Estimated by a model fitted to DFT

Crystal  Space group  System  Method  Remark  Result
monoclinic ZrO2  -  C_i-Mn_i pair  surrogate HSE06  -  binding energy (positive if they attract) (Fermi level at the conduction band's bottom) 0.47 eV
GeO2  P42/mnm  Mo(i) in the 0 charge state, rutile  estimated HSE06  -  diffusion barrier 1.4 eV
TiO2  -  Co_int carrying total charge +2, anatase  estimated r2SCAN  -  energy barrier for diffusion (excluding formation) 0.8 eV
monoclinic Ga2O3  -  single Ag atom replacing Ga with Sr at a site normally held by Ga as its nearest neighbour  surrogate HSE06  -  binding energy, neutral complex from neutral partners 0.67 eV
zinc-blende GaSb  -  P substituting for Ga next to Sb at a Ga site  ML-estimated HSE06  shallow levels aren't counted  thermodynamic +2/+1 level above the valence band 0.39 eV
wurtzite AlN  -  Be_Al-Mo_Al pair  estimated HSE06  -  binding energy of the neutral pair 3.06 eV
polar orthorhombic HfO2  -  F occupying one O site next to an extra N atom between lattice sites  surrogate HSE06  shallow levels aren't counted  position of the 0/-2 level above the VBM 5.31 eV
molybdenite (MoS2)  P63/mmc  Li atom at an interstitial site beside an Ag atom occupying a Mo site  ML-predicted HSE06  -  stabilization energy of the pair in Ag_Mo(-3) + Li_i(+1) → Ag_Mo–Li_i(-2) 1.44 eV
ZnTe  -  Re on the Zn site paired with a Zn vacancy [-3], zinc-blende  ML-estimated r2SCAN  -  migration barrier 1.72 eV
4H-SiC  P63mc  Ge_Si-Ni_i pair  ML-HSE06  shallow levels aren't counted  0/-1 ionization level above the VBM 3.01 eV
diamond cubic Si  -  nearest-neighbour pair of a single Mg atom replacing Si and C substituting for Si  ML-predicted HSE06  -  binding energy of the 0 complex 1.08 eV
α-quartz SiO2  P3221  Be_Si-P_Si complex  ML-HSE06  shallow levels aren't counted  0/-1 level, VBM-referenced 2.08 eV
crystalline InGaZnO4, with Ga and Zn ordered in rows  -  Ag_Ga substitutional defect and the K_i defect on neighbouring sites  ML-HSE06  -  binding energy of the 0 complex 0.75 eV
fluorite CaF2  -  Co on interstitial sites in the 0 charge state  estimated r2SCAN  -  migration enthalpy 1.05 eV
hexagonal La2O3  -  complex of a C_O substitution and a vacant O site  surrogate HSE06  -  binding energy for C_O(-2) + v_O(+1) → C_O–v_O(-1) 0.65 eV
ZnO  P63mc  vacancy-assisted Zr on Zn sites (with V_Zn), q = 0, wurtzite  ML-r2SCAN  -  migration barrier 1.43 eV